Estimates for ideal, clean interfaces

Cu(001) on YSi(010) (CrB structure) was studied in surrogate r²SCAN+rVV10 (remark: this method has passed no lab check, and failed one on pairs that react), where its work of separation W_sep equals 2.25 J/m^2.

Within surrogate r²SCAN+rVV10, TiTc(111) (Pm-3m)/GeO2(10-10) (P3121) (remark: this method failed a lab check: work of separation) is found to have a work of separation W_sep of 3.95 J/m^2.